Surrogate-model predictions

Pt(001) on top of NbSi$_2$(0001) | estimated r2SCAN+rVV10 (remark: this method has passed no lab check, and failed one on pairs that react) | interface separation energy 5 J m-2
cubic Nb$_3$Ge(100) on top of trigonal Ti$_3$O(10$\bar{1}$1) | estimated r2SCAN+rVV10 | work of separation per unit area 4.2 J m-2
Fm-3m Co(111) on F-43m InSb(111)B | estimated r2SCAN+rVV10 (remark: this method failed a lab check: work of separation) | work of separation per unit area 2.3 J m-2
Sn(100) on top of YSi(010) | estimated r2SCAN+rVV10 (remark: this method has passed no lab check, and failed one on pairs that react) | interface separation energy 1.8 J m-2